Estimates, from a fitted model

# ML-estimated static dielectric constant; ML-estimated hardness H [HV]; ML-estimated Hill shear modulus [GPa]; ML-estimated Debye temperature [K]
O9PdSr3Ti2 62 945 85 475
Sc0.66Al0.34N 30.6 1823 137 801
Zn5.77GaSn0.23O8 9.2 624 49.1 435
As6Bi6Dy2O30Sr3 20.9 440 37.0 316
CaSnF4 18.8 194 20.6 283
CaMgO6Ti2 66 948 103 667
LuBiO3 34.0 588 45.9 279
Rb6TeO6 8.4 157 12.3 202